Estimates, from a fitted model

For each compound: ML-estimated band gap energy [eV]; ML-estimated shear modulus [GPa]; ML-estimated enthalpy of formation [eV per atom]
NaSn0.8Si0.2P | 1.17 19.8 -0.37
Sn<sub>0.96</sub>Co<sub>0.04</sub>O<sub>2</sub> | 3.69 99 -1.96
KGe<sub>2</sub>P<sub>3</sub> | 1.47 19.7 -0.30
Sm6S4N3Cl | 2.13 37.6 -2.20
CsTl0.864Rb0.036Cl3 | 2.47 7.4 -1.54
Cr<sub>3</sub>In<sub>9</sub>O<sub>24</sub>P<sub>4</sub> | 2.43 39.5 -2.10
Ni<sub>0.95</sub>Zn<sub>0.05</sub>WO<sub>4</sub> | 3.00 70 -1.95
In<sub>0.2</sub>Al<sub>0.8</sub>As | 2.15 38.8 -0.53